amorphous Nb27.7Pb1.5O70.8 / ML-r2SCAN with HSE06's shift (remark: a learned potential made the glass; this method failed a lab check) / estimated band gap energy by the Tauc method 4.09 eV
amorphous Si21.4Zn10.7Zr4.8O63.1 / ML-r2SCAN with HSE06's shift (remark: a learned potential made the glass; this method failed a lab check) / estimated band gap energy by the Tauc method 5.44 eV
amorphous Bi21Hf9.2La8O61.8 / ML-r2SCAN with HSE06's shift (remark: a learned potential made the glass; this method failed a lab check) / estimated band gap energy by the Tauc method 3.34 eV
amorphous Al23.6La9.8W4.1O62.5 / ML-r2SCAN with HSE06's shift (remark: a learned potential made the glass; this method failed a lab check) / estimated band gap energy by the Tauc method 4.62 eV
amorphous Ge26Se42S32 / ML-r2SCAN with HSE06's shift (remark: a learned potential made the glass; this method failed a lab check) / estimated band gap energy by the Tauc method 1.95 eV
amorphous Ta68Hf25Si7 oxide / ML-r2SCAN with HSE06's shift (remark: a learned potential made the glass; this method failed a lab check) / estimated band gap energy by the Tauc method 4.79 eV
melt-quenched amorphous SiO2–B2O3–MgO (64.8 mol% SiO2, 13.6 mol% B2O3, 21.6 mol% MgO) / ML-r2SCAN with HSE06's shift (remark: a learned potential made the glass; this method failed a lab check) / estimated band gap energy by the Tauc method 6.94 eV
amorphous Al29.6Si12.1O37.9N20.4 / ML-r2SCAN with HSE06's shift (remark: a learned potential made the glass; this method failed a lab check) / estimated band gap energy by the Tauc method 4.98 eV
amorphous Ti21.5Sr6.2Nb4.2Zr2.8O65.3 / ML-r2SCAN with HSE06's shift (remark: a learned potential made the glass; this method failed a lab check) / estimated band gap energy by the Tauc method 4.23 eV
amorphous Ta19.4Y12.9O67.7 / ML-r2SCAN with HSE06's shift (remark: a learned potential made the glass; this method failed a lab check) / estimated band gap energy by the Tauc method 4.89 eV
amorphous P16Ti9.2Si5.5O69.3 / ML-r2SCAN with HSE06's shift (remark: a learned potential made the glass; this method failed a lab check) / estimated band gap energy by the Tauc method 4.29 eV
amorphous Al71Ni20Ca9 oxide / ML-r2SCAN with HSE06's shift (remark: a learned potential made the glass; this method failed a lab check) / estimated band gap energy by the Tauc method 4.73 eV
amorphous P10.4Si10.4Ti8.8Zr1.9O68.4 / ML-r2SCAN with HSE06's shift (remark: a learned potential made the glass; this method failed a lab check) / estimated band gap energy by the Tauc method 4.45 eV
amorphous La34.6P3.8O61.5 / ML-r2SCAN with HSE06's shift (remark: a learned potential made the glass; this method failed a lab check) / estimated band gap energy by the Tauc method 4.98 eV
amorphous Si20.3Ti13O66.7 / ML-r2SCAN with HSE06's shift (remark: a learned potential made the glass; this method failed a lab check) / estimated band gap energy by the Tauc method 4.68 eV
amorphous Si18.3Ti7.9W5.4O68.5 / ML-r2SCAN with HSE06's shift (remark: a learned potential made the glass; this method failed a lab check) / estimated band gap energy by the Tauc method 4.48 eV